At the ML-HSE06 level, orthorhombic Ca₃Rh (space group #63) shows an estimated electronic band gap Eg with SOC included of 0.0 eV.